These calculated values have been blurred a little, so none is exact

When In(i) migration in hexagonal GaN in P63mc (wurtzite, q = +3) is calculated with approximate r²SCAN (remark: In r2SCAN a form with the displaced host atom further from the guest, or the host further rearranged, lies up to 0.3 eV below the lowest compact form), the barrier to migration along the (0 0 1) plane is 1.16 eV.